Neural-network predictions for known or invented materials (not calculations).

compound, space group, functional, result
Cu5CaTa, P4/mmm, ML-r²SCAN, formation energy 0.10 eV/atom
La(111) on Sr-ended SrZrO3(101) (orthorhombic perovskite structure), -, ML-r2SCAN+rVV10 with HSE06 band edges, electron barrier 0.75 eV